Values estimated by a neural network for materials that may not exist

face-centered cubic elemental rhodium, Ge at infinite dilution by ML-DFT (r2SCAN) -> heat of solution from its element -0.8 eV